Machine-learning estimates (not simulated directly):

According to ML-r2SCAN, Ca₂LaMg₂SbCl₂O₇ (space group R3, #146) has an εs of 16.1.

At the ML-r2SCAN+U, with HSE06's ε∞ level, Zr₁₁MgO₂₄ (space group P1, #1) shows an εs of 22.4.

At the ML-r2SCAN and r2SCAN+rVV10 level, Al₁₀Cd₃Hg₂Te₁₂Se₈ (space group C2/c, #15) shows an εs of 10.0.

According to ML-r2SCAN, Ba₃In₃N₅ (space group C2/c, #15) has an εs of 29.7.

At the ML-r2SCAN level, Ca₄Dy₂Al₂Sb₂O₁₃ (space group P1̄, #2) shows an εs of 17.6.

According to ML-r2SCAN+U and HSE06, Ni₁₅Mn₄O₂₄ (space group P3̄m1, #164) has an εs of 10.2.

According to ML-r2SCAN, Ga₂PtO₅ (space group P1̄, #2) has an εs of 11.9.

According to ML-r2SCAN and r2SCAN+rVV10, Cr₄SiPd₂O₁₈ (space group C2/m, #12) has an εs of 9.8.

According to ML-r2SCAN+rVV10, Zn₂Ti₃Se₂S₆ (space group P4₃32, #212) has an εs of 29.3.

At the ML-r2SCAN+rVV10 and HSE06 level, C₂H₁₂F₆N₂O₆V₂U₂ (space group P1̄, #2) shows an εs of 8.5.

According to ML-r2SCAN, FrLi3S2 (space group C2/m) has an εs of 9.3.

According to ML-r2SCAN and HSE06, Cu₅O₂(VO₄)₂ (space group P1̄, #2) has an εs of 9.7.